Surrogate-model predictions

[estimated r²SCAN+rVV10] cubic Fe(110) on top of face-centered cubic Pd(111): W_sep = 4.4 J/m2
[estimated r²SCAN+rVV10] monoclinic Pt5Se4(001) on top of cubic CdTe(110) (remark: this method failed a lab check: work of separation): W_sep = 0.77 J/m2
[estimated r²SCAN+rVV10] Mg(0001) on CaMoO4(112) (scheelite structure) (remark: this method failed a lab check: a work of adhesion's change between two substrates): W_sep = 0.79 J/m2
[estimated r²SCAN+rVV10] cubic Cu3Au(111) on top of trigonal Ni2In3(10-10): W_sep = 2.6 J/m2
[estimated r²SCAN+rVV10] hexagonal SrAgP(10-10) on top of wurtzite-stannite Cu2CdSiSe4(010): W_sep = 0.54 J/m2
[estimated r²SCAN+rVV10] cubic MgAu(110) on top of cubic RbHgF3(100) (remark: this method failed a lab check: work of separation): W_sep = 3.31 J/m2
[estimated r²SCAN+rVV10] orthorhombic CoB(210) on top of cubic ZrRh3(100): W_sep = 4.88 J/m2
[estimated r²SCAN+rVV10] orthorhombic CrB(021) on top of tetragonal YPO4(110) (remark: this method failed a lab check: work of separation): W_sep = 1.53 J/m2
[estimated r²SCAN+rVV10] P21/c SrBiO3(011) on Pnma SrCO3(001): W_sep = 1.07 J/m2
[estimated r²SCAN+rVV10] cubic YbHg(110) on top of cubic Na2S(110) (remark: this method failed a lab check: work of separation): W_sep = 0.88 J/m2
[estimated r²SCAN+rVV10] cubic NdSe(100) on top of scheelite-type CaWO4(001) (remark: this method failed a lab check: work of separation): W_sep = 0.84 J/m2
[estimated r²SCAN+rVV10] hexagonal GaS(0001) on top of orthorhombic Sr2PdO3(001): W_sep = 0.41 J/m2